compound; method; remark; Schottky barrier to the conduction band [eV]
monolayer HfS₂/Os(0001) interface; ML-r2SCAN+rVV10 with HSE06 band edges; this method failed a lab check; 0.4
monolayer BiOI/Sb(0001) interface; ML-r2SCAN+rVV10 with HSE06 band edges; this method failed a lab check; -0.3
monolayer ZrS₂/As(01-12) interface; ML-r2SCAN+rVV10 with HSE06 band edges; this method failed a lab check; 0.3
monolayer SnO/V(110) interface; ML-r2SCAN+rVV10 with HSE06 band edges; this method failed a lab check; 1.7
monolayer WSSe (Se side down)/Au(100) interface; ML-r2SCAN+rVV10 with HSE06 band edges; this method failed a lab check; 1.1
monolayer PtS₂/Ru(0001) interface; ML-r2SCAN+rVV10 with HSE06 band edges; this method failed a lab check; 1.3
monolayer MoSSe (S side down) on Ti(10-11); ML-r2SCAN+rVV10 with HSE06 band edges; this method failed a lab check; 1.0
monolayer GaSe/TiTe₂ interface; ML-r2SCAN+rVV10 with HSE06 band edges; this method failed a lab check; 1.6